Machine-learning estimates, not calculations

compound & functional & remark & work of separation [J/m²] \\
\hline
Pm-3m VTc(100) on Fm-3m ScS(100) & estimated r2SCAN+rVV10 & - & 2.55 \\
Fm-3m Al(100) on P-62m CaP(10-10) & estimated r2SCAN+rVV10 & this method failed a lab check: work of separation & 1.28 \\
Ta$_{2}$AlC (0001) grown on IrO$_{2}$ (110) & estimated r2SCAN+rVV10 & - & 5.05 \\
YGe (010) grown on RuSi (110) & estimated r2SCAN+rVV10 & this method failed a lab check: work of separation & 2.7 \\